Estimates, from a fitted model

Recall that the ML-estimated bulk modulus K of Br6 Rb2 Se1 is 16.3 GPa.

Typical ML-estimated band gap of ZrO0.5S1.5: 3.82 eV

This thesis concerns PrCrSe3, which has an ML-estimated formation enthalpy of -1.44 eV/atom.

The ML-estimated bandgap of Be3Al2Ge0.01Si5.99O18 is roughly 8.98 electron-volts.